Properties predicted by machine learning:

ML-r²SCAN predicts that amorphous As94Ta6 oxynitride with 37% N (remark: a learned potential made the glass) has a ΔE_form of -1.27 eV/atom.
ML-r²SCAN predicts that amorphous La48Ti35Si17 oxide (remark: a learned potential made the glass) has a ΔE_form of -3.37 eV/atom.
ML-r²SCAN predicts that a-Si₀.₈₃Y₀.₁₇O₁.₂₅N₀.₄₄ (remark: a learned potential made the glass) has a ΔE_form of -2.49 eV/atom.
ML-r2SCAN+D3 predicts that a-S₇₁As₁₅Ge₁₄ (remark: a learned potential made the glass) has a ΔE_form of -0.12 eV/atom.
ML-r2SCAN+D3 predicts that a-Te₆₅Sb₂₄Ga₁₁ (remark: a learned potential made the glass) has a ΔE_form of -0.07 eV/atom.
ML-r²SCAN predicts that a-Si₀.₆₂La₀.₃₈O₁.₂₅N₀.₃₇ (remark: a learned potential made the glass) has a ΔE_form of -2.79 eV/atom.
ML-r2SCAN+D3 gives amorphous Sb32Si10Ge7Te37S14 (remark: a learned potential made the glass) a ΔE_form of -0.06 eV/atom.
ML-r²SCAN gives amorphous Si72Al21La7 oxide (remark: a learned potential made the glass) a ΔE_form of -3.01 eV/atom.